# Properties predicted by machine learning for possibly hypothetical materials (not first-principles results)

Pd8 Se2 Si1 (space group Cm, No. 8); ML-r²SCAN; ωp,min 2.26 eV
Ti6As2O (space group Cmcm); ML-r²SCAN; ωp,min 2.00 eV